Surrogate-model predictions

According to surrogate r2SCAN+rVV10, Cmcm Pd3S(001) on F-43m CdSe(110) (remark: this method failed a lab check: work of separation) has a separation work of 1.26 J m⁻².
According to surrogate r2SCAN+rVV10, a Pm-3m TiRu(111)/Pbam Ca2SnO4(010) stack (remark: this method failed a lab check: work of separation) has a separation work of 3.34 J m⁻².
According to surrogate r2SCAN+rVV10, a P63/mmc BN(0001)/P42/mbc SeO2(100) stack has a separation work of 0.25 J m⁻².
According to surrogate r2SCAN+rVV10, AgMg(110) on top of TaN-terminated tungsten carbide-type TaN(10−11) (remark: this method has passed no lab check, and failed one on pairs that react) has an ideal work of separation (W_sep) of 2.39 J m⁻².